compound; method; remark; predicted optical band gap (Tauc) [eV]
amorphous Nb38Fe34Ge28 oxide; ML-r2SCAN with HSE06's shift; "a learned potential made the glass; this method failed a lab check"; 4.22
amorphous Si61K21Ge18 oxide; ML-r2SCAN with HSE06's shift; "a learned potential made the glass; this method failed a lab check"; 5.61
a-Ga16In27Te57; ML-r2SCAN with HSE06's shift; "a learned potential made the glass; this method failed a lab check"; 0.89
amorphous Ti25Sb27Si11Te37; ML-r2SCAN with HSE06's shift; "a learned potential made the glass; this method failed a lab check"; 1.12
amorphous Te18S82; ML-r2SCAN with HSE06's shift; "a learned potential made the glass; this method failed a lab check"; 1.53
a-Ta0.49Ti0.28Te0.23O2.245; ML-r2SCAN with HSE06's shift; "a learned potential made the glass; this method failed a lab check"; 4.06
amorphous Si47La28Al25 oxynitride with 50% N; ML-r2SCAN with HSE06's shift; "a learned potential made the glass; this method failed a lab check"; 4.31
a-La0.81Si0.13Ba0.06O1.535; ML-r2SCAN with HSE06's shift; "a learned potential made the glass; this method failed a lab check"; 5.07
a-Al42As3S26Te29; ML-r2SCAN with HSE06's shift; "a learned potential made the glass; this method failed a lab check"; 1.75
a-Sn0.87Li0.11Ge0.02O1.835; ML-r2SCAN with HSE06's shift; "a learned potential made the glass; this method failed a lab check"; 2.29
a-Zn0.9Al0.05Te0.05O1.075; ML-r2SCAN with HSE06's shift; "a learned potential made the glass; this method failed a lab check"; 2.36
amorphous B38Co31Al31 oxynitride with 42% N; ML-r2SCAN with HSE06's shift; "a learned potential made the glass; this method failed a lab check"; 3.72